Estimates only: a machine-learned model predicted what each named method would give, and no value below is a calculation or measurement. Some random noise has been added.

Result for a substitutional Al atom placed at the LaCu2-on-germanium(110) interface (remark: an idealized interface), ML-estimated DFT (r2SCAN) level, interfacial segregation energy (energy at the preferred interface site, taking the semiconductor interior as zero): about -0.6 eV.
Applied to Te on S's site next to Zr on Zn's site in zinc-blende ZnS (F-43m), ML-estimated hybrid DFT (HSE06) gives the binding energy of the complex (neutral pair from neutral constituents, energy released on pairing) as about 0.4 eV.
The predicted sequential binding energy (energy with which the preformed neutral cluster holds one further neutral interstitial) for an interstitial C atom trapped by a dopant-vacancy complex of composition BiV in diamond cubic silicon, using ML-estimated hybrid DFT (HSE06), is about 4.55 eV.
The pair binding energy (energy cost of separating the pair) for neutral defects for interstitial Mo next to interstitial Mo in monoclinic ZrO2 (P21/c), according to ML-estimated hybrid DFT (HSE06), is 0.5 eV.
The relaxed work of separation (impurity left on the energetically preferred surface) for magnesium fluoride (101) covered first with S at a dose of 7.9e14 cm^-2 and then with Pt3Sn(111) (remark: this method failed a lab check: a work of adhesion's change between two substrates), according to ML-estimated r2SCAN+rVV10, is about 0.47 J m⁻².
The relaxed work of separation that ML-estimated r2SCAN+rVV10 assigns to gold(001) bonded to rhenium diboride (10-10) with 3.1 atoms of S per square nanometre in between (remark: this method has passed no lab check, and failed one on pairs that react) is 2.2 J m⁻².
In the ML-estimated DFT (r2SCAN) description of strontium oxide (001) coated with silver(001), with 1.1e15 atoms/cm² of H at the boundary (remark: not checked against measurements), the relaxed work of separation (impurity left on the energetically preferred surface) is 0.8 J m⁻².
ML-estimated DFT (r2SCAN) puts the interfacial segregation energy for the Ti_i defect at an interface site in the gadolinium disilicide/silicon(110) stack (remark: an idealized interface) at about -1.7 eV.
Estimated pairing energy for neutral pair from neutral constituents (positive = bound) for fluorine on the germanium site complexed with copper at an interstitial site in zinc-blende SiGe (chemically ordered alloy) (ML-estimated hybrid DFT (HSE06)): 2.2 eV.
Result for the In-on-Ge substitution sitting between the gold film and the germanium(110) surface (remark: an idealized interface), ML-estimated DFT (r2SCAN) level, segregation energy: -1.3 eV.
Result for Cl on Ge's site next to Ni on Ge's site in diamond-cubic Ge (Fd-3m), ML-estimated hybrid DFT (HSE06) level, pairing energy for neutral defects (> 0 is attractive): about 1.6 eV.
We report the ML-estimated DFT (r2SCAN) work of separation (relaxed separated slabs minus the joined interface, per unit area, with the impurity on its preferred side) for the gold(111)/niobium disilicide (11-21) interface after the addition of a sheet density of 1.2e15 B atoms per cm² (remark: not checked against measurements) as about 1.4 J m⁻².
When the La0.8Si0.2O1.6/silicon(001) interface with substitutional Se (remark: an idealized interface; a learned potential made the glass) is treated with ML-estimated DFT (r2SCAN), the segregation energy is about -0.2 eV.
Our ML-estimated r2SCAN+rVV10 estimate of the film-substrate work of separation (including relaxation, with the impurity remaining on the surface where it is more stable) for a layer of antimony(0001) on a substrate of Nb-terminated niobium diboride (0001) with N at a dose of 9.2e14 cm^-2 sandwiched between them (remark: this method has passed no lab check, and failed one on pairs that react) is 0.7 J m⁻².
Property: segregation energy; system: one Ti atom in an interstitial position at the buried interface of ScPd2Ga-covered silicon(001) (remark: an idealized interface); ML-estimated DFT (r2SCAN) value: about -1.76 eV.
The ML-estimated DFT (r2SCAN) value of the dopant segregation energy (positive if the dopant prefers the semiconductor interior to every interface site) for the Nb interstitial at the interface that silicon(110) forms with strontium (remark: an idealized interface) is about -1.51 eV.
